Approximate values: calculated results with some random noise added.

When the PtSb(10$\bar{1}$1) [P6$_3$/mmc]/CoF$_2$(110) [P4$_2$/mnm] contact (remark: this method failed a lab check: a barrier's change between two metals on one substrate) is treated with approximate r2SCAN+rVV10 with HSE06 band edges, the barrier height Φ$_{Bn}$ is 3.05 eV.
The entry for the Pd$_5$B$_2$(11$\bar{1}$) [C2/c]/RbBr(100) [Fm$\bar{3}$m] contact (remark: this method failed a lab check: a barrier's change between two metals on one substrate) records the approximate r2SCAN+rVV10 with HSE06 band edges barrier height Φ$_{Bn}$ as 2.12 eV.
For the barrier height Φ$_{Bn}$ of Mg2Cu on Si(001) (remark: this method failed its lab check), approximate r2SCAN with HSE06 band edges yields 0.00 eV.
Modelling the LiAlO$_2$(100) (γ-LiAlO2 structure)–In(101) interface with approximate r2SCAN+rVV10 with HSE06 band edges, one finds that the barrier height Φ$_{Bn}$ is about 1.74 eV.
Approximate r2SCAN with HSE06 band edges predicts the barrier height Φ$_{Bn}$ for a Sc$_2$Sb/c-BN(001) Schottky junction (remark: this method failed its lab check) to be about 3.2 eV.
With exchange and correlation described by approximate r2SCAN+rVV10 with HSE06 band edges, the barrier height Φ$_{Bn}$ for the ZrSiSe–single-layer WS$_2$ interface (remark: this method failed a lab check: a barrier's change between two contacts, against spectra) is about 1.05 eV.
Turning to PtBi2 on 6H-SiC(000-1) (remark: this method failed its lab check), the approximate r2SCAN with HSE06 band edges barrier height Φ$_{Bn}$ amounts to 1.2 eV.
With the approximate r2SCAN with HSE06 band edges functional, the barrier height Φ$_{Bn}$ for a ScIn$_3$/N-terminated diamond(100) Schottky junction (remark: this method failed its lab check) works out to about 3.20 eV.
If approximate r2SCAN with HSE06 band edges is used for HfNi2Ga on BeTe(001) (remark: this method failed its lab check), the resulting barrier height Φ$_{Bn}$ is about 2.05 eV.
Result for a hexagonal magnesium(10$\bar{1}$0)/tetragonal potassium tetrachloroplatinate (100) stack (remark: this method failed a lab check: a barrier's change between two metals on one substrate), approximate r2SCAN+rVV10 with HSE06 band edges level, barrier height Φ$_{Bn}$: about 0.74 eV.
Estimated barrier height Φ$_{Bn}$ for Pd(001) on WO3(001) (monoclinic tungsten trioxide structure) (approximate r2SCAN+rVV10 with HSE06 band edges): about 0.20 eV.
With approximate r2SCAN+rVV10 with HSE06 band edges, the barrier height Φ$_{Bn}$ for P-6m2 MoP(10-11) on Pmn21 Cu2CdSiSe4(110) (remark: this method failed a lab check: a barrier's change between two metals on one substrate) is 0.36 eV.
Result for P4/nmm HfSiS(001) on Pbca ZnAs(100) (remark: this method failed a lab check: a barrier's change between two metals on one substrate), approximate r2SCAN+rVV10 with HSE06 band edges level, barrier height Φ$_{Bn}$: 0.22 eV.
The approximate r2SCAN with HSE06 band edges data give the barrier height Φ$_{Bn}$ for Ni on AlSb(110) (remark: this method failed a lab check: a barrier's change between two contacts on one III–V crystal; this method failed a lab check: a barrier's change between two nitrides or other such compounds on Si or Ge) as 0.70 eV.
For ZrNi on 6H-SiC(000-1) (remark: this method failed its lab check), we find the approximate r2SCAN with HSE06 band edges barrier height Φ$_{Bn}$ to be about 1.92 eV.
Turning to the HfTe$_3$(10$\bar{1}$) [P2$_1$/m]/HfGeTe$_4$(010) [Cmc2$_1$] contact (remark: this method failed a lab check: a barrier's change between two metals on one substrate), the approximate r2SCAN+rVV10 with HSE06 band edges barrier height Φ$_{Bn}$ amounts to 0.2 eV.
